A machine-learned model estimated all of the following values to approximate the stated functional; they are not calculations or measurements. Some random noise has been added.

System: Y on Mg's site next to interstitial Mn in MgO (Fm-3m); functional: estimated HSE06 hybrid DFT; complex binding energy (positive if bound) for neutral pair from neutral constituents: about 1.72 eV.
If estimated r2SCAN meta-GGA is used for In on a host lattice site at the buried interface of amorphous Ga2O3-covered Si(001) (remark: an idealized interface; a learned potential made the glass), the resulting best-site segregation energy is -0.2 eV.
Going by estimated HSE06 hybrid DFT, the binding energy (positive if they attract) (between neutral defects) for Ag on Si's site next to F on Si's site in diamond cubic Si (Fd-3m) should be 2.5 eV.
Next is the W(110)/LaAlO3(11-20) (rhombohedral perovskite structure) interface after the addition of C at 7.4 atoms per nm² (remark: not checked against measurements), where estimated r2SCAN meta-GGA puts the impurity-modified work of separation at 1.1 J/m².
Modelling one Zn atom in place of a host Si atom in the interfacial region of amorphous Zr0.7La0.3O1.85/Si(001) (remark: an idealized interface; a learned potential made the glass) with estimated r2SCAN meta-GGA, one finds that the segregation energy per dopant atom is -0.35 eV.
This section concerns one Mg atom in place of a host Si atom placed at the amorphous Al0.7Ca0.3O1.35-on-SiGe3(001) interface (remark: an idealized interface; a learned potential made the glass), whose dopant segregation energy in estimated r2SCAN meta-GGA is about -2.79 eV.
For a system consisting of the manganese–magnesium complex (Mn_i–Mg_Ge) in zinc-blende Si0.5Ge0.5 (an ordered alloy), the estimated HSE06 hybrid DFT association energy for neutral defects (> 0 is attractive) is about 2.23 eV.
Applied to the Gd3Si5 (AlB2 type with ordered vacancies)/Ge(111) interface with Si at a site normally held by Ge (remark: an idealized interface), estimated r2SCAN meta-GGA gives the interface segregation energy as -0.1 eV.
When the NiAl(110)/VSi2(11-21) (C40 structure) stack with 10.5 Cl atoms per square nanometre between the layers (remark: this method has passed no lab check, and failed one on pairs that react) is treated with estimated r2SCAN+rVV10, the separation energy per unit area (after relaxation, impurity kept on the side that minimizes the energy) is 0.9 J/m².
According to estimated r2SCAN meta-GGA, the interface segregation energy (lowest-energy interface site minus semiconductor bulk site) for an extra Hf atom between lattice sites placed at the Ir-on-Si(111) interface (remark: an idealized interface) equals about -3.32 eV.
For the complex formed when a single vanadium interstitial joins a vacancy whose nearest neighbours include one Mg in diamond cubic Si (Fd-3m) (remark: all defects neutral), we find the estimated HSE06 hybrid DFT stepwise interstitial binding energy to be 2.7 eV.
According to estimated HSE06 hybrid DFT, the binding energy (positive if they attract) (between neutral defects) for the Au_{i}–Co_{i} center in diamond cubic Si (Fd-3m) equals 1.1 eV.
The estimated r2SCAN meta-GGA data give the best-site segregation energy (interface minus semiconductor interior) for interstitial C at the Ge(111) face beneath a layer of Pt (remark: an idealized interface) as -1.5 eV.
As for the In-on-Si substitution at the interface of Si(001) with an overlayer of Hf3Si2 (remark: an idealized interface), the bulk-to-interface segregation energy with estimated r2SCAN meta-GGA comes out at about -1.56 eV.
The value we adopt for the estimated HSE06 hybrid DFT binding energy (positive if they attract) (between neutral defects) of B(Ti)–V(Ti) in rutile (titanium(IV) oxide) is about -0.8 eV.
